ML-HSE06 hybrid DFT gives Ti(H) in Mg(OH)Br in P3m1 (remark: further charges may be stable) a (+1/0) donor level above the valence band of 3.52 eV. ML-HSE06 hybrid DFT gives Se on the Er site in Tl3ErSe3 in P2_1/m, no. 11 (remark: further charges may be stable; 4f levels left out) a (+1/0) donor level above the valence band of 0.11 eV. ML-HSE06 hybrid DFT gives Zn on O's site in SrZn3O4 in P1 (remark: further charges may be stable) a (+1/0) donor level above the valence band of 2.51 eV. ML-HSE06 hybrid DFT predicts that Agᵢ in AgGeTeO₆ in C2/c (remark: further charges may be stable) has a (+1/0) donor level above the valence band of 1.79 eV. ML-r2SCAN+rVV10 with HSE06 band edges predicts that Va(Ti) in ZnTiTeO₆ in R-3m (remark: further charges may be stable) has a (+1/0) donor level above the valence band of 1.48 eV. ML-r2SCAN+rVV10 with HSE06 band edges gives Co(Ge) in Ge₂TeSe in Pm (remark: further charges may be stable) a (+1/0) donor level above the valence band of 0.01 eV. ML-HSE06 hybrid DFT gives Br(S) in BaS₃ in P-42₁m (remark: further charges may be stable) a (+1/0) donor level above the valence band of 0.69 eV. ML-DD-RSH-CAM predicts that Va(O) in C₉H₁₆N₂O₇S in P2₁ (remark: further charges may be stable) has a (+1/0) donor level above the valence band of 2.59 eV. ML-r2SCAN with HSE06 band edges predicts that Hg(Na) in Na₁₄Hg₂O₉ in P-3 (remark: further charges may be stable) has a (+1/0) donor level above the valence band of 2.29 eV. ML-HSE06 hybrid DFT predicts that As on Be's site in HgBe2As2 in Pnma (remark: further charges may be stable) has a (+1/0) donor level above the valence band of 0.49 eV. ML-HSE06 hybrid DFT gives F(Te) in Ba₂CaTe₃ in P-3m1 (remark: further charges may be stable) a (+1/0) donor level above the valence band of 2.18 eV. ML-HSE06 hybrid DFT gives Va(Bi) in BiCu₂O₄ in I4₁/a (remark: further charges may be stable) a (+1/0) donor level above the valence band of 0.61 eV. ML-HSE06 hybrid DFT gives Teᵢ in Zn₄TeS₃ in R3m (remark: further charges may be stable) a (+1/0) donor level above the valence band of 0.03 eV. ML-r2SCAN with HSE06 band edges gives In(Cd) in CdZn₄Se₅ in I-4m2 (remark: further charges may be stable) a (+1/0) donor level above the valence band of 2.08 eV. ML-DD-RSH-CAM predicts that interstitial H in Mg3HgO4 in Cmmm (remark: further charges may be stable) has a (+1/0) donor level above the valence band of 3.24 eV. ML-DD-RSH-CAM predicts that Tb(Ca) in CaSi(BiO₃)₂ in R-3 (remark: further charges may be stable; 4f levels left out) has a (+1/0) donor level above the valence band of 4.16 eV. ML-HSE06 hybrid DFT predicts that W on Sb's site in TaSb3O10 in P1 (remark: further charges may be stable) has a (+1/0) donor level above the valence band of 3.01 eV. ML-r2SCAN+rVV10 with HSE06 band edges predicts that Va(P) in Zn₄(P₂Se₆)₃ in C2/m (remark: further charges may be stable) has a (+1/0) donor level above the valence band of 1.01 eV. ML-r2SCAN with HSE06 band edges gives a vanadium-for-Al substitution in AgAl₃As₂Se₂ in P-4m2 (remark: further charges may be stable) a (+1/0) donor level above the valence band of 0.25 eV. ML-DD-RSH-CAM gives Mg on Cu's site in Cu2CdSiS4 in Pmn21 (remark: further charges may be stable) a (+1/0) donor level above the valence band of 2.93 eV. ML-DD-RSH-CAM gives Fe(Mg) in Cu₂MgSiSe₂S₂ in Fmm2 (remark: further charges may be stable) a (+1/0) donor level above the valence band of 0.48 eV. ML-HSE06 hybrid DFT predicts that O(P) in K₂NaInP₂ in Ibam (remark: further charges may be stable) has a (+1/0) donor level above the valence band of 1.26 eV. ML-r2SCAN with HSE06 band edges gives F on O's site in Y3O4I in Cmcm (remark: further charges may be stable) a (+1/0) donor level above the valence band of 4.70 eV. ML-HSE06 hybrid DFT predicts that Nb(Zr) in Lu₂ZrO₅ in Cmcm (remark: further charges may be stable) has a (+1/0) donor level above the valence band of 4.05 eV.